Estimates, from a fitted model

# ML-estimated Debye temperature [K]; ML-estimated formation enthalpy [eV/atom]; ML-estimated volume per atom [Å^3]; ML-estimated bulk modulus [GPa]
Ca1 Sc2 Se4 (space group #62) 281 -2.00 23.7 65
Ga2 Lu1 Ni1 (space group #63) 309 -0.67 16.45 110
N1 P1 Pt1 479 -0.49 12.25 290
Bi1 Fe1 S1 284 -0.27 19.25 70
In1 Nb2 Sn1 246 -0.16 19.92 130
C6 P1 (space group #191) 690 0.23 10.06 100
Br4 La1 Mg1 175 -1.98 30.1 24
Cu1 Eu1 Sn2 221 -0.50 23.9 57
Ce3 Gd5 O12 366 -3.80 15.17 130
CsHo2Li3Te5 181 -1.39 31.0 26
Al5In3Co6Cu2 421 -0.30 13.64 140
Ca1 Cu3 O12 Os4 443 -1.23 10.48 240
Cu0.64Pd0.36 305 -0.12 12.89 160
Yb0.92Sc0.08 (space group P63/mmc) 121 -0.04 39.1 18
Bi1 Lu1 O1 S1 Se1 205 -1.75 21.3 71
Sr0.2Ba0.8AgAs 222 -0.84 26.6 50
Ba1 Cs2 Ge1 Se4 (space group #40) 143 -1.39 35.8 19
SrCu2As1.83Sb0.17 242 -0.59 19.26 64
Ge1 Pd1 Sb2 224 -0.32 22.3 80
SiPCu4 315 -0.14 12.98 120
Au1 Co1 Nb1 V1 Zr1 289 -0.29 16.18 180
B6 Co21 Hf2 432 -0.29 10.25 230
Au1 Co2 Pb1 186 0.16 15.78 120
Al9 Fe2 Sr1 449 -0.27 17.40 80
VNi2I 214 -0.28 16.65 62
Ba1 Sb4 Se14 Zn3 179 -0.52 27.5 25
Ba1 Cr2 Si2 338 -0.32 20.8 61
CuSe2Ni2 (space group I4/mmm) 255 -0.30 15.76 80
As1 Rh1 Ta1 274 -0.59 15.12 200
As2 K1 Ru2 226 -0.45 20.9 44
Li0.5Na0.5FeAs 284 -0.44 16.97 53
Ge4 Rh1 338 -0.24 17.27 110